| Compound | Symmetry | Functional | Result |
|---|---|---|---|
| orthorhombic C4Hf5O | Immm, no. 71 | ML-r2SCAN | unscreened plasma energy of the conduction electrons 5.0 eV |
| tetragonal lithium beryllium bromide (Li2BeBr4) | I-42m, no. 121 | ML-HSE06 | bandgap calculated with spin–orbit coupling (SOC) 6.2 eV |
| triclinic Cr2H3O6 | P-1, no. 2 | ML-r2SCAN+U | splitting between the top valence band and the next same-spin band 0.14 eV |
| BaCaLaZn2 | P2/m | ML-r2SCAN | volume per atom 34 Å³ per atom |
| orthorhombic V-Re-Mn compound V3Re3Mn2 | Pmmm, no. 47 | ML-r2SCAN | transport spin polarisation -3 % |
| orthorhombic Hf-Fe-Ta-Sn compound Hf3Fe2Ta3Sn3 | Imm2, no. 44 | ML-r2SCAN | highest magnetic moment on any atom 1.7 μ_B |
| monoclinic Sc-Fe-Ga compound Sc2Fe6Ga | C2/m, no. 12 | ML-r2SCAN | minimum principal-axis bare plasma energy ħω_p,min 2.8 eV |
| orthorhombic B4CO4 | Cmc21, no. 36 | ML-r2SCAN | estimated dE_g^dir/d ln V -5.6 eV |